Estimates for ideal, clean interfaces

[ML-estimated r2SCAN+rVV10] Pnma Ni2Ge(001) on P63/mmc Li3As(0001) (remark: this method failed a lab check: work of separation): work per unit area to separate the interface into two free surfaces = 1.9 J m-2
[ML-estimated r2SCAN+rVV10] monoclinic Cu2SiS3 (010) covered by hexagonal Ru (10-11) (remark: this method failed a lab check: work of separation): work per unit area to separate the interface into two free surfaces = 2.6 J m-2
[ML-estimated r2SCAN+rVV10] tetragonal Cr5B3 (101) covered by orthorhombic IrGe (001): work per unit area to separate the interface into two free surfaces = 4.3 J m-2
[ML-estimated r2SCAN+rVV10] tetragonal MoSi2 (001) covered by tetragonal Ni2B (101): work per unit area to separate the interface into two free surfaces = 4.5 J m-2
[ML-estimated r2SCAN+rVV10] cubic TiTc (100) covered by tetragonal Hf2Si (101): work per unit area to separate the interface into two free surfaces = 4.8 J m-2
[ML-estimated r2SCAN+rVV10] cubic Cs2TeBr6 (111) covered by rhombohedral CdCl2 (0001): work per unit area to separate the interface into two free surfaces = 0.2 J m-2
[ML-estimated r2SCAN+rVV10] orthorhombic BaCeO3 (001) covered by tetragonal CoPt (100) (remark: this method failed a lab check: work of separation): work per unit area to separate the interface into two free surfaces = 1.9 J m-2
[ML-estimated r2SCAN+rVV10] trigonal SiO2 (10-10) covered by cubic LuMg (110) (remark: this method failed a lab check: work of separation): work per unit area to separate the interface into two free surfaces = 3.6 J m-2
[ML-estimated r2SCAN+rVV10] rhombohedral SrZrN2 (10-14) covered by cubic Cs2ZrCl6 (110): work per unit area to separate the interface into two free surfaces = 0.3 J m-2
[ML-estimated r2SCAN+rVV10] Fd-3m LuRh2(100) on P63/mmc Ru(10-11): work per unit area to separate the interface into two free surfaces = 4.4 J m-2
[ML-estimated r2SCAN+rVV10] P-6m2 ZrTe(10-10) on Pm-3m TmMg(100): work per unit area to separate the interface into two free surfaces = 2.2 J m-2
[ML-estimated r2SCAN+rVV10] hexagonal LiPd (10-10) covered by tetragonal RuO2 (100): work per unit area to separate the interface into two free surfaces = 2.7 J m-2